{"formula": "C18Se2F10", "sg": "P-1", "xc": "ML-GW (G0W0 from r2SCAN)", "estimated band-gap energy [eV]": 3.61}
{"formula": "monolayer GaS on Zn(10-10)", "xc": "ML-r2SCAN+rVV10 with HSE06 band edges", "remark": "this method failed a lab check", "n-type barrier height [eV]": 0.74}
{"formula": "amorphous Ge24Te21Se10S45", "xc": "ML-r2SCAN+rVV10", "remark": "a learned potential made the glass", "energy of formation from the elements [eV/atom]": -0.17}
{"formula": "Fe(110)/LaScO3(001) (orthorhombic perovskite structure)", "xc": "ML-r2SCAN+rVV10", "remark": "this method failed a lab check", "interfacial cleavage energy [J/m2]": 1.84}
{"formula": "Ag3TeS3Cl", "sg": "R3m", "xc": "ML-r2SCAN+rVV10", "formation energy per atom [eV/atom]": -0.21}
{"formula": "BaTi2Se5", "sg": "Cm", "xc": "ML-DFT-r2SCAN", "estimated band-gap energy [eV]": 0.03}
{"formula": "(001) ScNiAsO4 surface", "sg": "P21", "xc": "ML-r2SCAN+U+rVV10", "E_surf [J/m2]": 0.51}
{"formula": "amorphous Si60Y30Zr10 oxide", "xc": "ML-DFT-r2SCAN", "remark": "a learned potential made the glass", "static relative permittivity": 9.1}
{"formula": "amorphous Si41Al32Ca27 oxide", "xc": "ML-r2SCAN+rVV10", "remark": "a learned potential made the glass", "E [GPa]": 81}
{"formula": "TlCrSnS4", "sg": "Pm", "xc": "ML-r2SCAN+rVV10", "m_h [m_e]": 0.82}
{"formula": "(001) NiAuB surface", "sg": "Cmcm", "xc": "ML-DFT-r2SCAN", "E_surf [J/m2]": 1.14}
{"formula": "amorphous Al0.9Sc0.1O1.29N0.14 on Si", "xc": "ML-r2SCAN with hybrid band edges", "remark": "a learned potential made the glass; this method failed a lab check", "conduction band offset (CBO, Al0.9Sc0.1O1.29N0.14 minus Si) [eV]": 1.52}